Ca0.5Pb0.5SnO3/BiScO3 on Ca0.5Pb0.5SnO3(001) was studied in an ML model of a dielectric-dependent hybrid+SOC (remark: this method failed a lab check), where its electron barrier from the first layer into the second equals 0.30 eV.

Within ML-r2SCAN meta-GGA, ZrNb2Ti5 [I4/mmm] is found to have an energy of formation of 0.09 eV per atom.

Al2InSe3 [C222] was studied in ML-r2SCAN+rVV10 (remark: without LO-TO splitting), where its top optical phonon equals 432 cm⁻¹.

Within ML-r2SCAN meta-GGA, P3SbTe6 [Pm] is found to have a shear modulus of 9.6 GPa.

amorphous Si60Al26Co14 oxide was studied in ML-r2SCAN meta-GGA (remark: a learned potential made the glass), where its static dielectric constant equals 5.21.

Within ML-r2SCAN+rVV10, K₄Sr₅P₆O₂₂ [P-1, triclinic] is found to have an energy of formation of -2.95 eV per atom.

Within ML-r2SCAN+D3, a-As₄₃S₅₇ (at.%) (remark: a learned potential made the glass) is found to have a formation energy of -0.05 eV/atom.

Within an ML model of the study of adsorption in HSE06 (starting from r2SCAN's structures), a (100)-oriented surface of LaYCu₂O₂S₂ [P4mm, tetragonal] is found to have an adsorption energy of CO by HSE06 of -0.63 eV.

77.8Sc$_{2}$O$_{3}$·7.4Y$_{2}$O$_{3}$·14.8SiO$_{2}$ glass was studied in ML-r2SCAN meta-GGA (remark: a learned potential made the glass), where its static dielectric constant equals 18.5.

the CdS(10-10)/CoZn₁₃ interface was studied in ML-r2SCAN with HSE06 band edges (remark: this method failed a lab check), where its electron barrier equals 0.19 eV.

Within ML-r2SCAN meta-GGA, Ni16S7 [I-43m] is found to have a resistivity at 300 K of 138 μΩ cm.

Within ML-HSE06+SOC, the junction between In₀.₇₅Al₀.₀₆₂₅Ga₀.₁₈₇₅P and In₀.₅Ga₀.₅P₀.₆₂₅Sb₀.₃₇₅ grown on InP(110) (remark: this method failed a lab check) is found to have an electron barrier from the first layer into the second of 0.15 eV.